Surrogate-model predictions

diamond-cubic Ge [Fd-3m], Pt on Ge's site next to Zn on Ge's site by ML-predicted HSE06 -> binding energy (positive if they attract) (between neutral defects) 1.11 eV
theta-Al2O3, Cd on Al's site next to Ga on Al's site by estimated HSE06 -> energy lowering upon pairing, Cd_Al(+1) + Ga_Al(0) → Cd_Al–Ga_Al(+1) 0.01 eV
2H-WSe2, Zr_W substitutional defect and the Mo-on-W substitution on neighbouring sites by estimated HSE06 -> binding energy (Fermi level at the conduction band's bottom) -0.15 eV
silicon, interstitial Be next to interstitial Fe by ML-estimated HSE06 -> charge-conserving binding energy for Be_i(0) + Fe_i(+1) → Be_i–Fe_i(+1) 0.75 eV
polar orthorhombic HfO2, first-neighbour pair formed by the W_Hf substitutional defect and a single O vacancy by surrogate HSE06 -> complex binding energy for total charge +4 -0.22 eV
β-Ga2O3, Na on Ga's site next to interstitial O by ML-estimated HSE06 -> binding energy (positive if they attract) (Na_Ga(-1) + O_i(+1) → Na_Ga–O_i(0)) 1.66 eV
4H-SiC [P63mc], Cl_C-Ni_i complex by surrogate HSE06 -> binding energy with the Fermi level at the conduction band's bottom 0.98 eV
zinc-blende AlAs, Sr on Al's site next to Ta on Al's site by surrogate HSE06 -> complex binding energy, Sr_Al(-1) + Ta_Al(+1) → Sr_Al–Ta_Al(0) 0.46 eV
w-AlN, Y replacing an Al atom next to a K atom at an interstitial site by ML-estimated HSE06 -> E_B (neutral) 0.29 eV
wurtzite ZnO, Cr_i interstitial beside a F atom occupying an O site by ML-predicted HSE06 -> binding energy (positive if they attract) (F_O(+1) + Cr_i(+2) → F_O–Cr_i(+3)) -1.08 eV
hafnon, HfSiO4, Mn atom occupying a Si site paired with Ti at a Si site by ML-estimated HSE06 -> binding energy (attraction positive) for Mn_Si(-2) + Ti_Si(0) → Mn_Si–Ti_Si(-2) 0.25 eV
wurtzite GaN, Fe_Ga-P_Ga pair by ML-HSE06 -> binding energy (positive if they attract) (Fermi level at mid-gap) 0.06 eV
rutile GeO2, Nb atom occupying a Ge site paired with a Ge vacancy by surrogate HSE06 -> pair binding energy (Nb_Ge(+1) + v_Ge(0) → Nb_Ge–v_Ge(+1)) 0.93 eV
α-quartz SiO2, Ba atom occupying a Si site paired with C in place of one Si atom by estimated HSE06 -> equilibrium binding energy at mid-gap 1.51 eV
rhombohedral LaAlO3, complex of a Be_Al substitution and Cl on the O site by surrogate HSE06 -> energy gain upon Be_Al(-1) + Cl_O(+1) → Be_Al–Cl_O(0) 1.05 eV
rock-salt MgO, complex of C substituting for O and a Fe interstitial by ML-estimated HSE06 -> energy released by the reaction C_O(0) + Fe_i(+2) → C_O–Fe_i(+2) 1.97 eV
HfZrO4 [Pc], B at a site normally held by Zr as a nearest neighbour of one As atom in place of a host Hf atom, an ordered alloy by ML-estimated HSE06 -> binding energy of the -4 complex 0.37 eV
C [Fd-3m], nearest-neighbour pair of the Pd_C substitutional defect and In substituting for C by ML-HSE06 -> fixed-charge binding energy (q = 0) 3.71 eV
zinc-blende ZnSe, 1NN complex of substitutional W on the Zn site with a vacancy left by a missing Zn atom by estimated HSE06 -> reaction energy gain for W_Zn(+2) + v_Zn(-2) → W_Zn–v_Zn(0) 1.54 eV
SiGe, ordered as zinc blende (the real alloy is random), C-on-Si substitution next to N substituting for Si by ML-predicted HSE06 -> association energy for C_Si(0) + N_Si(-1) → C_Si–N_Si(-1) 0.18 eV
cubic BAs [F-43m], single H interstitial immediately neighbouring a single Mg atom replacing B by ML-HSE06 -> binding energy of the pair in charge state 0 1.3 eV
zinc-blende ZnTe, Re on Zn's site next to Sn on Zn's site by estimated HSE06 -> binding energy (positive if they attract) (Re_Zn(+1) + Sn_Zn(+2) → Re_Zn–Sn_Zn(+3)) -0.49 eV
cubic InP [F-43m], Na on In's site next to a vacancy of In by ML-estimated HSE06 -> neutral complex dissociation energy 1.48 eV
zinc-blende GaP, W on Ga's site next to Zr on Ga's site by surrogate HSE06 -> binding energy (positive if they attract) (Fermi level at the valence band's top) -0.59 eV
β-Si3N4, Be on Si's site next to La on Si's site by ML-predicted HSE06 -> binding energy (positive if they attract) (Be_Si(-2) + La_Si(-1) → Be_Si–La_Si(-3)) -0.85 eV
crystalline InGaZnO4, with Ga and Zn ordered in rows, Nb-on-Ga substitution directly beside P at a site normally held by Zn by ML-predicted HSE06 -> binding energy for Nb_Ga(+2) + P_Zn(+3) → Nb_Ga–P_Zn(+5) -1.32 eV
In0.5Ga0.5As, with In and Ga in alternate (001) planes (the real alloy is mostly random), Sn substituting for In with a single Mn interstitial as its nearest neighbour by estimated HSE06 -> energy gain upon Sn_In(+1) + Mn_i(0) → Sn_In–Mn_i(+1) 0.07 eV
rutile SnO2, Te at a site normally held by O immediately neighbouring Lu substituting for Sn by surrogate HSE06 -> charge-neutral pair binding energy 1.37 eV
zircon, ZrSiO4, Ga on Zr's site next to Lu on Zr's site by ML-predicted HSE06 -> complex binding energy, Ga_Zr(-1) + Lu_Zr(-1) → Ga_Zr–Lu_Zr(-2) -0.21 eV
monoclinic ZrO2, Al on Zr's site next to W on Zr's site by surrogate HSE06 -> neutral binding energy 3 eV
zinc-blende CdTe, Ag on Cd's site next to Na on Cd's site by surrogate HSE06 -> binding energy (positive if they attract) (Ag_Cd(0) + Na_Cd(-1) → Ag_Cd–Na_Cd(-1)) 0.07 eV
BN [F-43m], C_N-Mn_i pair by estimated HSE06 -> binding energy, neutral complex from neutral partners 4.81 eV